In0.0625Ga0.9375Sb/In0.75Al0.25As0.875Sb0.125 on GaSb(001) was studied in ML-HSE06+SOC (remark: this method failed a lab check), where its VBO (In₀.₀₆₂₅Ga₀.₉₃₇₅Sb relative to In₀.₇₅Al₀.₂₅As₀.₈₇₅Sb₀.₁₂₅) equals 0.56 eV.
a-SiO₂/(Ge,Tb)Ox/a-HfO₂ (Ge:Tb = 75:25 in the interlayer) was studied in ML-r²SCAN (remark: a learned potential made the glass; this method failed a lab check; the HfO2 is largely crystalline), where its threshold voltage shift equals -0.134 V.
Within ML-r²SCAN, a-SiO₂/(Nd,Ga)Ox/a-HfO₂ (Nd:Ga = 75:25 in the interlayer) (remark: a learned potential made the glass; this method failed a lab check; the HfO2 is largely crystalline) is found to have a threshold voltage shift of -0.461 V.
BaRe on amorphous HfO2 was studied in ML-r²SCAN (remark: a learned potential made the glass), where its work per unit area to separate the interface without relaxation equals 2.24 J/m^2.
Within ML-r²SCAN, the (010) facet of SrZn(CN₂)₂ (space group Pbca, #61) (from the bulk band edges) is found to have an E_vac − E_VBM of 5.41 eV.
Within ML-HSE, Ca5Te3S14 (space group Cmce) is found to have an estimated band gap of 1.91 eV.
In0.3125Ga0.6875As0.5Sb0.5/CdTe on InP(001) was studied in ML-HSE06+SOC (remark: this method failed a lab check), where its CBO (CdTe relative to In₀.₃₁₂₅Ga₀.₆₈₇₅As₀.₅Sb₀.₅) equals 0.31 eV.
The (010) surface of ZrGaNbC3 (space group Imm2) was studied in ML-BEEF-vdW, on RPBE's structures, where its ΔE_CH₃* (BEEF-vdW) equals 0.46 eV.
The point defect Be_Ga in CuBeGaS₃ (space group Cm, #8) was studied in ML-r2SCAN with HSE06 band edges (remark: further charges may be stable), where its (−1/0) acceptor level above the valence band equals 0.27 eV.
Within ML-r²SCAN, the (010) facet of YPdCd₂ (space group Cmcm, #63) is found to have a work function Φ of 3.33 eV.
Within ML-HSE, Rb2Sr2(NH3) (space group P21/c) is found to have an estimated band gap of 2.34 eV.
Within ML-HSE06 with spin-orbit coupling where it matters, averaged at 300 K, over all directions, NaIrS2 (space group P21/m) is found to have a direction-averaged hole mass from HSE06 of 1.28 m0.
the Y₀.₅La₀.₅ScO₃/CaSnO₃ heterojunction (substrate: La₀.₅Y₀.₅ScO₃(001)) was studied in an ML model of a dielectric-dependent hybrid+SOC (remark: this method failed a lab check), where its CBO (CaSnO₃ relative to La₀.₅Y₀.₅ScO₃) equals -2.35 eV.
Within ML-r2SCAN with HSE06 band edges, the point defect Cu_Li in Li₃SrCuS₃ (space group R3m, #160) (in the growth regime where the defect forms most readily) (remark: further charges may be stable) is found to have an energy of defect formation with the Fermi level at the gap centre of 0.21 eV.
Co₃Mo deposited on amorphous Al₂O₃ was studied in ML-r²SCAN (remark: a learned potential made the glass), where its work per unit area to separate the interface without relaxation equals 1.79 J/m^2.
YNi3 on In2AsP(110) was studied in ML-r2SCAN with HSE06 band edges (remark: this method failed a lab check), where its n-type Schottky barrier height equals -0.22 eV.
an amorphous Al₀.₇Ta₀.₃O₁.₈ gate dielectric on 1L-WS₂ was studied in ML-r2SCAN with hybrid band edges (remark: a learned potential made the glass; this method failed a lab check), where its electron barrier height equals 1.43 eV.
the 1L-MoSSe (S side down)/Ir (100) interface was studied in ML-r2SCAN+rVV10 with HSE06 band edges (remark: this method failed a lab check), where its n-type Schottky barrier height equals 0.75 eV.
The (101) facet of Ta₄In₂N (space group Pbam, #55) was studied in ML-r²SCAN, where its work function Φ equals 4.10 eV.
amorphous Ge₃₈As₅Te₅₇ was studied in an ML model of a learned potential, where its volumetric mass density equals 5.35 g/cc.
The (010) facet of Zr₃MgAgAu₂Ga₂ (space group Amm2, #38) was studied in ML-r²SCAN, where its work function Φ equals 4.00 eV.
Within ML-HSE, the point defect V_Sr in SrCa₂₆F₅₄ (space group Fm3̄m, #225) (remark: further charges may be stable) is found to have a (−1/0) acceptor level above the valence band of 1.56 eV.
PdSb deposited on amorphous HfO₂, with 4.5 interfacial O atoms per nm² was studied in ML-r²SCAN (remark: a learned potential made the glass; this method failed a lab check), where its metal gate effective work function equals 5.38 eV.
Y(0001) on CaMoO4(001) (scheelite structure) was studied in ML-r2SCAN+rVV10 with HSE06 band edges, where its n-type Schottky barrier height equals 0.50 eV.
InAl(ScO₃)₂ (space group R3̄, #148) was studied in ML-r2SCAN, quasi-harmonic to first order, where its αV/3 at 300 K (r2SCAN) equals 6.5 ppm/°C.
CoGaSi₂O₈ (space group C2/c, #15) was studied in ML-r²SCAN, where its high-frequency dielectric constant ε∞ (r2SCAN) equals 4.65.
The point defect P_Te in AgZnGaTe₃ (space group Cm, #8) (in the growth regime where the defect forms most readily) was studied in ML-r2SCAN+rVV10 with HSE06 band edges (remark: further charges may be stable), where its energy of defect formation with the Fermi level at the gap centre equals 0.32 eV.
Within ML-r2SCAN+rVV10, the NiAl (110)/NbN (110) (rock salt type) interface (remark: this method failed a lab check) is found to have an ideal work of separation of 2.98 J/m^2.
Nb on Hf's site in Hf3N4 (space group I-43d) was studied in ML-HSE (remark: further charges may be stable), where its (−1/0) acceptor level above the valence band equals 2.00 eV.
Within ML-r2SCAN+rVV10, the (010) facet of strontium monoxide (space group Pbcm, #57) (from the bulk band edges) is found to have an E_vac − E_VBM of 3.73 eV.
Within ML-r2SCAN with HSE06's shift, amorphous (La₂O₃)₀.₅(Ta₂O₅)₀.₄₄(Al₂O₃)₀.₀₆ (remark: a learned potential made the glass; this method failed a lab check) is found to have an estimated Tauc optical gap of 5.13 eV.
Hf₂VCr₈In₂Mo (space group P4/mmm, #123) was studied in ML-r²SCAN, where its compression modulus equals 108 GPa.